Surrogate-model predictions

## CrB-structured VB(101)/Ti(0001) interface
estimated r²SCAN+rVV10 results
remark: this method has passed no lab check, and failed one on pairs that react
work of separation: 4.92 J/m²

## trigonal La$_{2}$O$_{3}$(0001) deposited on GaGeTe(0001)
estimated r²SCAN+rVV10 results
work of separation: 0.41 J/m²